# Learned estimates of DFT results for real and hypothetical materials (not calculations)

Formula & Method & Predicted energy gap of the first layer [eV] \\
\hline
junction between In$_{0.5625}$Ga$_{0.4375}$As and Zn$_{0.25}$Cd$_{0.3125}$Mg$_{0.4375}$S$_{0.75}$Se$_{0.25}$ grown on InP(001) & ML-HSE06 + SOC & 0.6 \\
In0.25Ga0.75P/GaAs on GaAs0.3125P0.6875(001) & ML-HSE06 + SOC & 2.2 \\
In0.9375Al0.0625As0.1875P0.8125/In0.5Ga0.5As0.9375Sb0.0625 on GaSb(001) & ML-HSE06 + SOC & 0.9 \\
In0.5Ga0.5P/In0.375Al0.625As on In0.25Al0.75P(110) & ML-HSE06 + SOC & 1.9 \\
In0.4375Ga0.5625As/In0.125Al0.625Ga0.25As0.625Sb0.375 on In0.25Al0.75As(001) & ML-HSE06 + SOC & 0.7 \\
junction between InAs and MgSe grown on ZnS(001) & ML-HSE06 + SOC & 0.32 \\
junction between In$_{0.4375}$Ga$_{0.5625}$P and Ge grown on Sn(001) & ML-HSE06 + SOC & 0.42 \\
junction between In$_{0.5}$Ga$_{0.5}$As and AlSb grown on InAs(001) & ML-HSE06 + SOC & 0.30 \\
Si0.09375Ge0.90625/InAs on GaAs(110) & ML-HSE06 + SOC & 0.7 \\
junction between AlAs$_{0.5625}$P$_{0.4375}$ and In$_{0.375}$Al$_{0.625}$P grown on Si$_{0.75}$Ge$_{0.25}$(001) & ML-HSE06 + SOC & 1.9 \\
junction between AlP and In$_{0.25}$Al$_{0.75}$As$_{0.5}$Sb$_{0.5}$ grown on InP(001) & ML-HSE06 + SOC & 1.4 \\
In0.25Ga0.75P/GaP on In0.4375Ga0.5625As(001) & ML-HSE06 + SOC & 1.3 \\